Neural-network predictions for known or invented materials

Within ML-r²SCAN+rVV10, a neutral Se vacancy in Zn5Tl2Se8 in I-4m2, #119 (μ_Se at the Se-rich limit) is found to have an energy of formation of 1.4 eV.

A neutral O vacancy in V4Co3CaO12 in P1, #1 (μ_O at the O-rich limit) was studied in ML-r²SCAN+U, where its energy of formation equals 4.1 eV.

A neutral Zr vacancy in ZnGa2Zr2 in I4/mmm, #139 (μ_Zr at the Zr-rich limit) was studied in ML-r2SCAN meta-GGA, where its energy of formation equals 2.9 eV.

Within ML-r²SCAN+rVV10, a neutral S vacancy in Ir2S3 in R-3c, #167 (μ_S at the S-rich limit) is found to have an energy of formation of 3.4 eV.

Within ML-r2SCAN meta-GGA, a neutral S vacancy in Zr5BS4 in C2/m, #12 (μ_S at the S-rich limit) is found to have an energy of formation of 4.1 eV.

Within ML-r2SCAN meta-GGA, a neutral N vacancy in Ti2Hf5Y3N8 in Pmmn, #59 (μ_N at the N-rich limit) is found to have an energy of formation of 3.7 eV.

A neutral Pd vacancy in BiPd2Ca2 in Fdd2, #43 (μ_Pd at the Pd-rich limit) was studied in ML-r2SCAN meta-GGA, where its energy of formation equals 0.9 eV.

Within ML-r2SCAN meta-GGA, a neutral O vacancy in NaBaP3O6N3H3 in C2/m (O-rich) is found to have an energy of formation of 4.0 eV.